All results below come from a machine-learned surrogate that estimates what the named method would give; none is a calculation or measurement. Some random noise has been added.

Using estimated r2SCAN+rVV10, we find that the relaxed adhesion energy (work per area to split the interface, minimized over which surface keeps the impurity) for CoSi(110) (FeSi structure) coated with Cd(0001), with an amount of Zr equivalent to 0.27 ML at the boundary (remark: this method has passed no lab check, and failed one on pairs that react) is 1.8 J/m2.
If estimated r2SCAN is used for the TiN(001)/Al-ended V2AlC(0001) (211 MAX structure) interface after the addition of B at an areal density of 7.0 nm^-2 (remark: not checked against measurements), the resulting relaxed interfacial work of separation is 1.61 J/m².
Going by estimated r2SCAN, the relaxed interfacial work of separation for the Ta(110)-on-YTaO4(010) (M′-fergusonite structure) interface carrying F at a dose of 1.9e14 cm^-2 (remark: not checked against measurements) should be 1.3 J/m².
The estimated r2SCAN+rVV10 result for the interfacial work of separation (both surfaces relaxed, impurity retained by the one that binds it more strongly) of the Cu(111)/X1 oxyorthosilicate-type La2SiO5(100) interface with 4.8e14 Mn atoms per square centimetre (remark: this method failed a lab check: a work of adhesion's change between two substrates) is about 1.57 J/m².
Property: relaxed adhesion energy (work per area to split the interface, minimized over which surface keeps the impurity); system: the Au(111)/RhSi(001) (FeSi structure) interface after the addition of an amount of B equivalent to 0.40 ML (remark: not checked against measurements); estimated r2SCAN value: about 1.4 J/m².
The estimated r2SCAN number for the relaxed work of separation (cost per unit area of detaching the film, with the impurity on the more favourable face) of Bi(0001) deposited over S at a coverage of 1.71 ML on Mo2N(100) (anti-anatase structure) (remark: not checked against measurements) is 0.1 J/m2.
Note on Cu(111) deposited over 10.2 atoms/nm² of C on LaScO3(100) (orthorhombic perovskite structure) (remark: this method failed a lab check: a work of adhesion's change between two substrates): work of adhesion (energy per area to part the interface into relaxed surfaces, leaving the impurity where the energy is lower) with estimated r2SCAN+rVV10 is about 0.86 J/m2.
Q: What is the estimated r2SCAN+rVV10 work of adhesion (energy per area to part the interface into relaxed surfaces, leaving the impurity where the energy is lower) for In(101)/MoN(0001) (δ-MoN structure) with 1.1e15 atoms/cm² of N between film and substrate (remark: this method has passed no lab check, and failed one on pairs that react)? A: 0.62 J/m².
Method: estimated r2SCAN; property: relaxed film-substrate work of separation; structure: the In(101)/fluorite-type CoSi2(110) junction incorporating 11.0 H atoms per square nanometre (remark: not checked against measurements); value: about 0.23 J/m².
Evaluating the separation energy per unit area (after relaxation, impurity kept on the side that minimizes the energy) for the Ag(111)-on-Ta-ended TaN(0001) (ε-TaN structure) interface carrying Cl at 10.7 atoms per nm² (remark: this method has passed no lab check, and failed one on pairs that react) with estimated r2SCAN+rVV10 gives 0.4 J/m2.
Method: estimated r2SCAN; property: interfacial work of separation (both surfaces relaxed, impurity retained by the one that binds it more strongly); structure: an interface holding S impurities at 1.3e15 cm⁻² between Sb(0001) and A-type sesquioxide-type La2O3(0001) (remark: not checked against measurements); value: 0.1 J/m².
The work of separation (relaxed, with the impurity staying on whichever surface gives the lower energy) that estimated r2SCAN+rVV10 assigns to the Sr(001)/rock salt-type ZrC(001) stack with O impurities at 7.7e14 cm⁻² between the layers (remark: this method has passed no lab check, and failed one on pairs that react) is 0.3 J/m².
We report the estimated r2SCAN relaxed work of adhesion for the Ir(111)/Pt-ended PtCoO2(0001) (delafossite structure) interface after the addition of 6.3 atoms of H per square nanometre (remark: not checked against measurements) as about 3.3 J/m².
The work of separation that estimated r2SCAN assigns to rutile-type MgF2(110) coated with Al3Sc(111), with 1.3e15 C atoms per square centimetre at the boundary (remark: not checked against measurements) is about 0.68 J/m2.
For the Na(110)/rhombohedral perovskite-type LaAlO3(11-20) junction incorporating P impurities at 7.4e14 cm⁻² (remark: this method failed a lab check: a work of adhesion's change between two substrates), estimated r2SCAN+rVV10 gives the work of adhesion (energy per area to part the interface into relaxed surfaces, leaving the impurity where the energy is lower) as about 0.5 J/m².
In the case of Ni(111) bonded to rutile-type RuO2(110) with Si impurities at 7.7e14 cm⁻² in between (remark: not checked against measurements), the relaxed separation energy per unit area from estimated r2SCAN is 2.61 J/m2.
For the Ni(111)-on-WO3(010) (monoclinic tungsten trioxide structure) interface carrying a sheet density of 1.4e15 F atoms per cm² (remark: this method failed a lab check: a work of adhesion's change between two substrates), estimated r2SCAN+rVV10 gives the relaxed work of adhesion as about 0.4 J/m2.
